Machine-learning estimates, not calculations

beta-Ga2O3 [C2/m], Cl_O substitution next to a lithium atom occupying a gallium site
functional: ML-HSE06
neutral-state association energy: 4.23 eV

zinc-blende GaAs [F-43m], complex of F replacing an As atom and a Sn_Ga substitution
functional: ML-HSE06
binding energy (positive if they attract) (Fermi level at the valence band's top): -0.6 eV

4H-SiC, P on Si's site next to Pt on C's site
functional: ML-predicted HSE06
binding energy (attraction positive) for P_Si(+1) + Pt_C(+1) → P_Si–Pt_C(+2): 0.18 eV

monoclinic HfO2, P_O substitutional defect directly beside one Nb atom in place of a host Hf atom
functional: ML-predicted HSE06
fixed-charge binding energy for Nb_Hf(0) + P_O(-1) → Nb_Hf–P_O(-1): 0.49 eV

Si (elemental silicon), vanadium interstitial adjacent to an O interstitial
functional: estimated HSE06
binding energy of the complex (energy cost of separating the pair) for Fermi energy at the conduction band edge: 0.66 eV